Estimates, from a fitted model

For each compound: ML-estimated lattice constant a [ångströms]; ML-estimated mean atomic volume [Å³/atom]
Y2ZrNi3 (P6/mmm) 5.89 18.4
hexagonal YbCsTe2 (P63/mmc) 4.51 38
cubic Pd0.96Rh0.04 (Fm-3m) 4.67 14.8
cubic Mn0.25Cr0.75 (Fm-3m) 5.05 12.0
TeIr5 (P6/mmm) 4.56 16.1
Fe2Hf0.93Nb0.07 (P63/mmc) 6.08 14.4
rhombohedral Al7Cu3Yb (R-3c) 8.9 15.9
Be0.053Ga0.477Hf5Sn3 (P63/mcm) 8.6 21